# Values estimated by a neural network (not simulated directly)

BaNiGa (P21/c), (001)-oriented surface; ML-r2SCAN; vacuum work function: 2.35 eV
Mn3W5Ir2 (P4/mmm), (105)-oriented surface; ML-r2SCAN; vacuum work function: 4.84 eV
Li2Zr9C6O6 (C2/m), (20-3) surface; ML-r2SCAN; vacuum work function: 3.16 eV
Mo3Pb (Cmcm), (111)-oriented surface; ML-r2SCAN; vacuum work function: 4.20 eV